Surrogate-model predictions

## P6/mmm LaZn5(10-10) on P6/mmm SrAg5(11-21)
ML-estimated r²SCAN+rVV10 results
work of separation W_sep: 1.95 J m-2

## CuAl(001) with a ZrIr3(100) overlayer
ML-estimated r²SCAN+rVV10 results
work of separation W_sep: 5.99 J m-2